| Compound | Space group | Case | Method | Remark | Result |
|---|---|---|---|---|---|
| La2Ag7 | Cmcm | - | ML-r2SCAN | - | Drude plasma energy ħΩ_p 3.04 eV |
| La-Ir-Al compound LaIr2Al2 | P4/nmm, No. 129 | - | ML-r2SCAN | - | estimated E_gap 0.00 eV |
| AgNbO3/KTaO3 heterojunction, pseudomorphic on BaHf0.25Ti0.75O3(001) | - | - | an ML model of a dielectric-dependent hybrid + spin-orbit coupling | this method failed a lab check | valence-band offset (AgNbO3 minus KTaO3) 0.76 eV |
| rubidium bismuth sulfide RbBi3S5 | C2/m, No. 12 | - | ML-r2SCAN | - | high-frequency relative permittivity 9.3 |
| a-Si31.7Al4.3O52.5N11.5 | - | - | ML-r2SCAN+rVV10 | a learned potential made the glass | elastic modulus 100 GPa |
| yttrium gold silicide Y2AuSi3 | Imm2, No. 44 | - | ML-r2SCAN | - | Drude plasma energy ħΩ_p 3.83 eV |
| Ni-Cu-Zn compound Ni3Cu4Zn | P4mm, No. 99 | (102) surface plane | ML-r2SCAN | - | surface energy σ 1.82 J/m2 |
| Pb0.5Ba0.5TiO3/AgNbO3 heterojunction, pseudomorphic on LaScO3(001) | - | - | an ML model of a dielectric-dependent hybrid + spin-orbit coupling | this method failed a lab check | valence-band offset (Ba0.5Pb0.5TiO3 minus AgNbO3) -0.03 eV |